formula; space group; system; functional; work function [eV]
Ta3Fe; Pm-3n; (321) facet; ML-r²SCAN; 3.91